Output of a DFT surrogate for real and hypothetical materials.

ML-r2SCANh, of the electrons alone, at long wavelengths run on ZnMo3S7 (R3) finished: refractive index = 3.24
ML-r²SCAN run on GdYAl6Ga4 (P6/mmm, #191) finished: elastic constant (C33) = 139 GPa
ML-r²SCAN run on Ag2ZnAl3 (P63/mmc, #194) finished: absorption of a small sphere in water (700 to 1350 nm) = 1.73 μm²/μm³
ML-r2SCAN+U+rVV10 run on CsK2Na3Pu3Br18 (P-31c, #163) finished: distance to the next valence band of its spin = 0.003 eV
ML-r2SCAN+rVV10 run on In(101) on Mo2B(101) (CuAl2 structure) finished: spacing = 1.88 Å
ML-r2SCAN with HSE06 band edges run on ordered MgSe0.5S0.5 (R3m, #160), Se self-interstitial, in the growth that favours it most (remark: further charges may be stable) finished: formation energy with Fermi level at valence band top (charge +2) = 0.68 eV
ML-r2SCAN shifted to the HSE06 gap run on Ba5Gd2Al2ZrO13 (Immm, #71) finished: refractive index at 589 nm = 1.94
ML-r²SCAN run on Nb8CoGe2Sb4 (R3m, #160) finished: width of hyperbolic range = 0.000 eV
ML-r²SCAN run on ScPd3Ga2 (P63/mmc) finished: elastic constant (C13) = 93 GPa
ML-r²SCAN run on Zr4InC2 (Cmcm, #63) finished: reflectance (450 nm) = 43.2 %
ML-r2SCAN+rVV10 run on Th4Y3Te2 (C2/m, #12) finished: transverse sound speed = 1.91 km/s
ML-r²SCAN run on Ni4RhZn5 (P63/mmc, #194) finished: reflectance (633 nm) = 61.3 %
ML-r2SCAN+rVV10 run on Al3Sc(111) deposited on MoSi2(101) (remark: this method failed a lab check) finished: contact angle = 31 degrees
ML-HSE06 run on NiPtO3(1 1 -1) surface (C2/m, #12), from the bulk band edges finished: electron affinity = 4.09 eV
ML-r²SCAN run on Sr2LuRuO6 (P21/c, #14), at 300 K finished: lattice thermal conductivity (c) = 3.49 W/(m K)
ML-r²SCAN run on MgIrZn4 (Pmma, #51) finished: density = 8.70 g/cm³
ML-r2SCAN with HSE06 band edges run on Sr3B2S6 (C2/c, #15), F on the S site, in the growth that favours it most (remark: further charges may be stable) finished: formation energy with Fermi level at valence band top (charge 0) = 2.23 eV
ML-HSE06 run on Gd2Si2O7 (Pnma) finished: birefringence = 0.028
ML-r²SCAN run on Ca2LaRu (P4/mmm, #123) finished: Debye temperature = 212 K
ML-r²SCAN run on SrLaIn4Rh2 (P-6m2) finished: resistivity times mean free path = 18.8 ×10⁻¹⁶ Ω m²
ML-r2SCAN shifted to the HSE06 gap run on Ag2ScHoO4 (P42/mmc) finished: refractive index at 589 nm (along c) = 2.19
ML-r2SCAN+rVV10 run on Ba2Hf3S8 (C2/m, #12), at 300 K finished: lattice thermal conductivity = 2.86 W/(m K)
ML-r²SCAN run on Yb6Cd3Ge18N4O42 (P-1, #2) finished: formation energy with spin-orbit coupling = -2.01 eV/atom
ML-r²SCAN run on Sr3Ni2Au4 (C2/m, #12) finished: highest plasma frequency = 4.00 eV
ML-r²SCAN run on Mn9Al6Zn5Ni4 (P-3m1) finished: interband ε2 (5 eV) = 8.7
ML-r²SCAN run on ordered Zr0.5Ti1.5Pd (P4/mmm, #123) finished: interband ε2 (0.75 eV) = 63
ML-r2SCAN+rVV10 run on Nb2ZnTe3S3 (R3, #146) finished: interband ε2 (1.25 eV) = 9.2
ML-r²SCAN run on Li3CuS2 (I41/a, #88) finished: strongest infrared line's intensity = 465 km/mol
ML-r²SCAN run on Ca8Rh2Ag (Cm, #8) finished: interband ε2 (3 eV) = 5.56
ML-r2SCAN+U run on Sn2P2O7 (P21/c, #14) finished: gap slope with pressure = -166 meV/GPa
ML-r²SCAN run on Ag7Ni3Zn (P3m1) finished: rms Fermi velocity = 5.91 ×10⁵ m/s
ML-r²SCAN run on MnPt6Au (P4/mmm, #123) finished: cohesive energy = 5.32 eV/atom